{"formula": "Sr₄SnS₅ (strontium tin sulfide)", "sg": "I4/mmm, No. 139", "xc": "ML-r2SCAN+rVV10", "hole mass [m_e]": 0.16}
{"formula": "K₂MnSe₂ (potassium manganese selenide)", "sg": "Pnnm, No. 58", "xc": "ML-r2SCAN+rVV10", "hole mass [m_e]": 6}
{"formula": "Bi₂Sn₂O₇ (bismuth tin oxide)", "sg": "Fd-3m, No. 227", "xc": "ML-r2SCAN meta-GGA", "hole mass [m_e]": 4}
{"formula": "Cs₆Cl₅F", "sg": "C2/m, No. 12", "xc": "ML-r2SCAN+rVV10", "hole mass [m_e]": 7}
{"formula": "AgP₃O₉", "sg": "C222₁, No. 20", "xc": "ML-r2SCAN meta-GGA", "hole mass [m_e]": 3.2}
{"formula": "Bi₃ZrNbO₉ (bismuth zirconium niobium oxide)", "sg": "P2₁, No. 4", "xc": "ML-r2SCAN meta-GGA", "hole mass [m_e]": 4}
{"formula": "YTmS₃ (yttrium thulium sulfide)", "sg": "P2₁/m, No. 11", "xc": "ML-r2SCAN meta-GGA", "hole mass [m_e]": 0.8}
{"formula": "K₃Ba₂PaO₆ (potassium barium protactinium oxide)", "sg": "P2₁/m, No. 11", "xc": "ML-r2SCAN meta-GGA", "hole mass [m_e]": 4}
{"formula": "CaB2TeO6", "sg": "C2/c", "xc": "ML-r2SCAN meta-GGA", "hole mass [m_e]": 3}
{"formula": "Lu₃Li₃N₄O₈", "sg": "P-4m2, No. 115", "xc": "ML-r2SCAN+rVV10, without spin-orbit coupling, averaged at 300 K, over all directions", "mean hole mass [mₑ]": 2.8}
{"formula": "K3Ba4NaSb4S16", "sg": "P21", "xc": "ML-r2SCAN+rVV10", "hole mass [m_e]": 3.0}
{"formula": "C₁₀H₁₈N₄O₄S₃", "sg": "P-1, No. 2", "xc": "ML-r2SCAN+rVV10", "hole mass [m_e]": 10}
{"formula": "In₂CaBa₃B₄O₁₄", "sg": "P-1, No. 2", "xc": "ML-r2SCAN meta-GGA", "hole mass [m_e]": 7}
{"formula": "Zn₂P₂Se₆", "sg": "C2/m, No. 12", "xc": "ML-r2SCAN+rVV10", "hole mass [m_e]": 0.7}
{"formula": "Bi3ScTe6", "sg": "P21/m", "xc": "ML-r2SCAN+rVV10", "hole mass [m_e]": 0.7}
{"formula": "UIBrF", "sg": "R3m, No. 160", "xc": "ML-r2SCAN+rVV10", "hole mass [m_e]": 21}
{"formula": "Cs₂Pb₂Se₃ (cesium lead selenide)", "sg": "C2/c, No. 15", "xc": "ML-r2SCAN+rVV10", "hole mass [m_e]": 1.1}
{"formula": "Bi₇LaTe₃Se₉", "sg": "P-4b2, No. 117", "xc": "ML-r2SCAN+rVV10", "hole mass [m_e]": 0.5}
{"formula": "CsLiS (cesium lithium sulfide)", "sg": "Cmcm, No. 63", "xc": "ML-HSE06 with spin-orbit coupling where it matters, averaged at 300 K, over all directions", "mean hole mass in HSE06 [mₑ]": 1.4}
{"formula": "AcMo(BO3)2", "sg": "R-3", "xc": "ML-r2SCAN+U", "hole mass [m_e]": 4}
{"formula": "NaAl9AtO17", "sg": "C2/c", "xc": "ML-r2SCAN meta-GGA", "hole mass [m_e]": 8}
{"formula": "C₁₆H₁₃NO₇Zn", "sg": "P-1, No. 2", "xc": "ML-r2SCAN+rVV10", "hole mass [m_e]": 10}
{"formula": "BiAgSICl", "sg": "Cmcm, No. 63", "xc": "ML-r2SCAN meta-GGA", "hole mass [m_e]": 1.0}
{"formula": "PbSn₂Mg₂Sr₂O₁₀", "sg": "I4/mmm, No. 139", "xc": "ML-r2SCAN+rVV10", "hole mass [m_e]": 2.5}